Approximate values from a learned model for materials that may not exist.

With ML-r²SCAN, we obtain for Ga2InP (P4/mmm) an Im ε_inter at ħω = 1.25 eV of 34.7.
Calculations on Ba6In2O (C2/m) with ML-r²SCAN+rVV10 yield a density of states at the Fermi level of 0.694 per eV per atom.